ML estimates for possibly hypothetical materials (not simulated directly)

[ML-r²SCAN] TiCo3Al2 intermetallic (space group No. 65), (151)-oriented surface: workfunction = 4.6 eV
[ML-r²SCAN] lead titanium oxide PbTi3O7 (space group No. 11), (001)-oriented surface, from the bulk band edges: ionization potential = 5.7 eV
[ML-r²SCAN] chromium iron aluminum carbide CrFe2AlC (space group No. 123), neutral C vacancy, C-rich: E_f = 0.3 eV
[ML-r²SCAN+rVV10 with HSE06 band edges] tetragonal WO3(001)/cubic Sc2O3(100) heterojunction: hole barrier from WO3 into Sc2O3 = -0.5 eV
[ML-HSE06] TaAlTlFe3O9 (space group No. 14), (110)-oriented surface, from the bulk band edges: ionization potential = 7.0 eV
[ML-r²SCAN] barium calcium titanium oxide BaCa7Ti16O40 (space group No. 42), (110)-oriented surface: surface energy = 1.0 J m-2
[ML-r²SCAN] Rb2AuBr (space group Fm-3m), (110) surface: ionization potential = 4.6 eV
[ML-r²SCAN] ScGa2B3Pd2 (space group No. 12): E_f = -0.5 eV/atom